Crystal; Space group; Theory; Remark; Result
RuSb2(010) grown on Ga2Te5(100); -; ML-r²SCAN+rVV10; this method failed a lab check; work of interfacial separation 0.70 J m⁻²
Pt2Ga3/AlP(001); -; ML-r²SCAN with HSE06 band edges; this method failed a lab check; n-type Schottky barrier 0.86 eV
Ni3Hf/a-Al2O3 interface; -; ML-r2SCAN meta-GGA; "a learned potential made the glass; this method failed a lab check"; metal gate effective work function 4.10 eV
amorphous Ta48Ge21Ga19Ba12 oxide; -; ML-r²SCAN+rVV10; a learned potential made the glass; Young's modulus E 76 GPa
Ta6SO17; P4/mnc; ML-r2SCAN meta-GGA; -; direction-averaged coefficient of linear thermal expansion (CLTE) at 300 K 2.9 10⁻⁶/K
Y2Ti2O7(100) with an Ag2F(01-11) overlayer; -; ML-r²SCAN+rVV10 with HSE06 band edges; this method failed a lab check; n-type Schottky barrier 1.81 eV
(10-10) Li3Ga2N3 surface; P3m1; ML-r²SCAN+rVV10; -; E_vac − E_VBM 3.34 eV
NiSb(10-10) grown on BaAgSb(11-20); -; ML-r²SCAN+rVV10; this method failed a lab check; work of interfacial separation 1.03 J m⁻²